These calculated values have been blurred a little, so none is exact

According to approximate HSE06, a nearest-neighbor pair of Si substituting for Hf and a C atom occupying an O site in HfO2 (space group Pca21) (remark: the host may rearrange around C_O–Si_Hf(+6); C_O–Si_Hf(+6) may not be converged) has a ε(+6/+4) referenced to the valence band edge of 2.65 eV.

At the approximate HSE06 level, As at a site normally held by N directly beside a vacancy left by a missing N atom in wurtzite GaN shows a complex binding energy, As_N(0) + v_N(+1) → As_N–v_N(+1) of 0.46 eV.